Properties predicted by machine learning (not first-principles results).

Formula & Symmetry & System & Theory & Phonon thermal conductivity for a grain size of 100 nm [W/(m K)] \\
\hline
CuAu2F8 & P21/c & at 300 K & ML-DFT (r2SCAN) & 1.4 \\